Surrogate-model predictions

With ML-HSE06, we obtain for a single Fe interstitial and Ta occupying one In site side by side in InGaZnO4 in P2/m (an ordered alloy) a fixed-charge binding energy (q = +5) of -1.54 eV. Calculations on Ga on Si's site next to interstitial O in beta-Si3N4 with ML-estimated HSE06 yield a complex binding energy, Ga_Si(0) + O_i(0) → Ga_Si–O_i(0) of 0.49 eV. With estimated HSE06, we obtain for the Ca-on-Hf substitution as a nearest neighbour of the Fe-on-Hf substitution in monoclinic HfO2 (remark: shallow levels aren't counted) a ε(-2/-3) − E_V of 1.8 eV. Calculations on interstitial C next to interstitial Li in wurtzite BeO in P63mc with ML-predicted HSE06 (remark: shallow levels aren't counted) yield a transition level below conduction band (+1/0) of 4.36 eV. Calculations on Ca on C's site next to interstitial O in 4H-SiC with estimated HSE06 yield a fixed-charge binding energy (q = 0) of 1.97 eV. With ML-HSE06, we obtain for the Be_In-F_i complex in ZB InP a E_B (neutral) of 1.31 eV. Calculations on a nearest-neighbor pair of a Co_i interstitial and Ti at an Al site in θ-Al2O3 with surrogate HSE06 yield a binding energy (positive if they attract) (Fermi level at the valence band's top) of -1.24 eV. With surrogate r2SCAN, we obtain for the C_Ti-V_Ti pair in rock-salt TiN a migration barrier of 3.62 eV. With estimated HSE06, we obtain for Y at a Zr site next to a Cr_i interstitial in monoclinic ZrO2 in P21/c (remark: shallow levels aren't counted) a location of ε(+3/+2) above the valence band edge of 0.2 eV. With ML-predicted HSE06, we obtain for the 1NN complex of Si at a site normally held by Sn with the V_O defect in rutile SnO2 in P42/mnm a binding energy (positive if they attract) (between neutral defects) of 0.13 eV. Calculations on a V_In vacancy next to an O atom at an interstitial site in bixbyite In2O3 with ML-HSE06 yield an association energy for v_In(0) + O_i(0) → v_In–O_i(0) of 1.52 eV. Calculations on a complex of substitutional Cu on the Ga sublattice and Zr at a Ga site in monoclinic Ga2O3 with ML-HSE06 (remark: shallow levels aren't counted) yield a location of ε(0/-1) above the valence band edge of 2.38 eV.